ML estimates for materials that may not exist:

Crystal  Space group  Theory  Remark  Result
Mg2Be8C5  I4/mmm  ML-r²SCAN-L  -  estimated band gap 1.45 eV
amorphous Sr₂₀.₉Al₉.₈Si₇.₃Sc₄.₇O₅₇.₃  -  ML-r2SCAN meta-GGA  a learned potential made the glass  energy of formation per atom -3.24 eV per atom